Estimates, from a fitted model

# ML-estimated elastic modulus [GPa]; ML-estimated heat of formation [eV per atom]; ML-estimated bulk modulus [GPa]; ML-estimated Debye temperature [kelvin]
In3Na7O8: 80 -1.74 67 382
CeAlSi0.72Ge0.28: 130 -0.70 84 392
BiKSO (#129): 50 -1.17 38.4 201
Mg2.4Mn0.6Ga0.95N0.94: 150 -0.49 88 465
Ta0.23Fe0.77: 240 -0.11 195 373
Cr3.7Ge0.3N0.95: 290 -0.29 207 538
Mn0.18Co0.82NiGe: 170 -0.28 168 356
Ti0.8Co0.2C: 410 -0.72 254 864
DyMn0.7Cu1.3: 80 -0.17 73 232
TaPFe2O8: 140 -2.35 126 450
V5Ge4: 220 -0.38 143 482
V0.3Mn2.7: 190 -0.10 122 432
Ni23Se6: 150 -0.13 154 329
GaZnInS4: 64 -0.90 47.3 289
Bi1.88Hf6.12O0.02 (Im-3m): 120 -0.34 107 168
Ta0.46Cr0.54: 250 -0.07 229 378
NbO7Sm3: 180 -3.59 131 430
Ni23Ti6 (#225): 230 -0.36 193 432
Cu2Ga0.27Ge0.73Se3: 63 -0.34 58 251
MnNbMo: 240 -0.10 213 393
Fe4Al12Mg5La5Si6: 140 -0.46 86 416
Cr3Ta3H4O14: 240 -2.37 159 547
BiCoMg: 90 -0.09 74 244
Zr0.84Nb0.16Ir2 (#191): 320 -0.74 250 306
PrSi4: 120 -0.35 89 414
Hf2Ba5N6 (#2): 79 -1.21 68 243
Ag2Se0.9O0.1: 35 -0.13 64 149
W2Mg3: 130 0.16 105 320
HfAl2Fe3Ge3C: 210 -0.36 151 416
SnH11SbN6: 31 -0.17 19.6 312
OsGa: 260 -0.13 251 338
Cs0.95Rb0.05ReO4: 20 -1.93 17.4 158